Surrogate-model predictions

With ML-predicted HSE06, we obtain for Vac_{Ge}-Cl_{O} in alpha-quartz GeO₂ a binding energy (positive = bound) for EF at midgap of 3.5 eV.
Calculations on migration of the C_{In}–Vac_{In} pair in bixbyite In₂O₃ (doubly negative) with surrogate r²SCAN yield a migration barrier of 2.52 eV.
With ML-HSE06, we obtain for Naᵢ-Nb_{Zr} in monoclinic ZrO₂ a binding energy (positive = bound) for (Nb_{Zr}–Naᵢ)⁺² formed from Nb_{Zr}⁺¹ + Naᵢ⁺¹ of -0.04 eV.
With ML-estimated HSE06, we obtain for Ta_{Hf}-Be_{Hf} in monoclinic HfO₂ a binding energy (positive = bound) for (Be_{Hf}–Ta_{Hf})⁻² formed from Be_{Hf}⁻² + Ta_{Hf}⁰ of 0.23 eV.
Calculations on Hᵢ-Coᵢ in wurtzite BeO with ML-estimated HSE06 (remark: shallow levels aren't counted) yield a (+1/0) CTL above the VBM of 4.97 eV.
Calculations on Mnᵢ-Bi_{Si} in diamond cubic Si with ML-estimated HSE06 yield a binding energy (positive = bound) for EF at the CBM of 0.44 eV.
With surrogate HSE06, we obtain for Ga on Ge's site next to O on Ge's site in diamond-cubic Ge (Fd-3m) a binding energy (positive = bound) for (Ga_{Ge}–O_{Ge})⁻¹ formed from Ga_{Ge}⁻¹ + O_{Ge}⁰ of 0.73 eV.
Calculations on C on O's site next to Sc on Cu's site in Cu2O (Pn-3m) with ML-estimated HSE06 yield a binding energy (positive = bound) for neutral defects of 2.57 eV.
With estimated HSE06, we obtain for Sn on Ga's site next to interstitial F in wurtzite GaN (P63mc) a binding energy (positive = bound) for (Sn_{Ga}–Fᵢ)⁺² formed from Sn_{Ga}⁺¹ + Fᵢ⁺¹ of -0.59 eV.
With estimated HSE06, we obtain for Fe diffusing interstitially in rutile SnO₂ (triply positive) a migration barrier of 0.5 eV.
With surrogate HSE06, we obtain for Ti_{Ca}-B_{Ca} in fluorite CaF₂ a binding energy (positive = bound) for EF at the CBM of 1.02 eV.
With ML-estimated HSE06, we obtain for a vacancy of Ga next to interstitial O in β-Ga2O3 (C2/m) (remark: shallow levels aren't counted) a (+2/+1) CTL above the VBM of 1.04 eV.
Calculations on Feᵢ-Sr_{Hf} in ZrHfO₄ (Pc) (ordered alloy) with ML-HSE06 yield a binding energy (positive = bound) for neutral defects of 4.86 eV.
Calculations on Nb_{Si}-Mg_{Si} in 4H-SiC with ML-predicted HSE06 yield a binding energy (positive = bound) for neutral defects of 1.96 eV.
Calculations on Ca on Mo's site next to Nb on Mo's site in 2H-MoS2 (P63/mmc) with surrogate HSE06 yield a binding energy (positive = bound) for neutral defects of 0.41 eV.
With estimated HSE06, we obtain for Ga on B's site next to interstitial Co in BN (F-43m) a binding energy (positive = bound) for neutral defects of 0.8 eV.
Calculations on Ag migration by the vacancy mechanism in TiC (Fm-3m) (rock-salt, on C's site, paired with a vacancy of C) with ML-estimated r²SCAN yield a migration barrier of 4.83 eV.
Calculations on Cuᵢ-Clᵢ in hexagonal La₂O₃ (P3̄m1) with ML-predicted HSE06 yield a binding energy (positive = bound) for (Clᵢ–Cuᵢ)⁺⁴ formed from Clᵢ⁺¹ + Cuᵢ⁺³ of 0.06 eV.
With estimated HSE06, we obtain for Sb diffusing interstitially in bixbyite Sc₂O₃ (singly negative) a migration barrier of 1.24 eV.
Calculations on Pd migration by the interstitial mechanism in LaAlO3 (R-3c) (rhombohedral, charge +2) with ML-predicted HSE06 yield a migration barrier of 2.27 eV.
Calculations on Ca on Ti's site next to a vacancy of O in anatase TiO2 (I41/amd) with ML-estimated HSE06 yield a binding energy (positive = bound) for (Ca_{Ti}–Vac_{O})⁺² formed from Ca_{Ti}⁰ + Vac_{O}⁺² of 0.2 eV.
With ML-HSE06, we obtain for K on Si's site next to interstitial K in ZrSiO4 (I41/amd) a binding energy (positive = bound) for EF at midgap of 1.74 eV.
Calculations on Niᵢ-Y_{Al} in wurtzite AlN (P6₃mc) with ML-estimated HSE06 yield a binding energy (positive = bound) for (Y_{Al}–Niᵢ)⁺² formed from Y_{Al}⁰ + Niᵢ⁺² of 0.33 eV.
With surrogate HSE06, we obtain for Vac_{W}-Al_{W} in 2H-WSe₂ (remark: shallow levels aren't counted) a (0/−1) CTL above the VBM of 0.43 eV.
With ML-HSE06, we obtain for Re on W's site next to interstitial F in 2H-WS2 (P63/mmc) a binding energy (positive = bound) for neutral defects of 1.46 eV.
Calculations on Niᵢ-Hᵢ in theta-Al₂O₃ (C2/m) with ML-HSE06 yield a binding energy (positive = bound) for neutral defects of 1.78 eV.
With ML-predicted HSE06, we obtain for Cuᵢ-Zn_{C} in diamond (C) a binding energy (positive = bound) for (Zn_{C}–Cuᵢ)⁻¹ formed from Zn_{C}⁻² + Cuᵢ⁺¹ of 3.63 eV.
With ML-HSE06, we obtain for Vac_{Zn}-W_{Zn} in cubic ZnS a binding energy (positive = bound) for neutral defects of 3.64 eV.
With estimated HSE06, we obtain for Zn_{Ga}-P_{O} in ZnGaInO₄ (P2/m) (ordered alloy) a binding energy (positive = bound) for (P_{O}–Zn_{Ga})⁺⁴ formed from P_{O}⁺⁵ + Zn_{Ga}⁻¹ of 3.17 eV.
With ML-estimated HSE06, we obtain for C on O's site next to interstitial Li in alpha-quartz SiO2 (P3221) a binding energy (positive = bound) for (C_{O}–Liᵢ)⁺² formed from C_{O}⁺¹ + Liᵢ⁺¹ of -0.46 eV.
With surrogate r²SCAN, we obtain for Mn diffusing interstitially in β-Si₃N₄ (triply positive) a migration barrier of 0.26 eV.
Calculations on a pair made of a vanadium atom occupying a Ge lattice site and a Sb atom occupying a Si lattice site in zinc-blende SiGe (F4̄3m) (ordered alloy) with surrogate HSE06 yield a binding energy (positive = bound) for (Sb_{Si}–vanadium_{Ge})⁰ formed from Sb_{Si}⁺¹ + vanadium_{Ge}⁻¹ of 0.82 eV.